Estimates for ideal, clean interfaces

formula; functional; remark; result
P63/mmc Ru(10-10) on R-3m RbLaSe2(10-14); estimated r2SCAN+rVV10; this method failed a lab check: work of separation; work of interfacial separation 1.86 J/m2
R32 Ni3S2(10-11) on Pm-3m BaSnO3(110); estimated r2SCAN+rVV10; this method failed a lab check: work of separation; work of interfacial separation 1.3 J/m2
layered hexagonal MgMoN2(0001)/high-temperature hexagonal barium aluminate (0001) junction; estimated r2SCAN+rVV10; -; work of interfacial separation 2.55 J/m2
aluminum(111)/Mg-ended magnesium diboride (0001) interface; estimated r2SCAN+rVV10; this method has passed no lab check, and failed one on pairs that react; work of separation (WoS) 1.83 J/m2
orthorhombic perovskite sodium magnesium fluoride (010)/tetragonal Sr3Ti2O7(001) junction; estimated r2SCAN+rVV10; -; work of interfacial separation 1.97 J/m2
silicon carbide (111)B (F-43m)/orthorhombic Na2PtO2(011) junction; estimated r2SCAN+rVV10; -; work of interfacial separation 1.71 J/m2
hexagonal tungsten carbide (10-10)/cubic cobalt(II,III) oxide (100) junction; estimated r2SCAN+rVV10; this method failed a lab check: work of separation; work of interfacial separation 3.01 J/m2
tetragonal tetrapalladium sulfide (110)/orthorhombic Gd3GaO6(110) junction; estimated r2SCAN+rVV10; this method failed a lab check: work of separation; work of interfacial separation 1.9 J/m2
B2 NdCd(110)/orthorhombic yttrium orthoaluminate (001) junction; estimated r2SCAN+rVV10; this method failed a lab check: work of separation; work of interfacial separation 1.85 J/m2
Pnma Ir2Si(010) on Ia-3 Ho2O3(110); estimated r2SCAN+rVV10; this method failed a lab check: work of separation; work of interfacial separation 1.68 J/m2
orthorhombic palladium monosilicide (101)/CrB-type tantalum monoboride (001) junction; estimated r2SCAN+rVV10; -; work of interfacial separation 3.98 J/m2
Fm-3m Pt(110) on R-3m RbErS2(0001); estimated r2SCAN+rVV10; this method failed a lab check: work of separation; work of interfacial separation 0.57 J/m2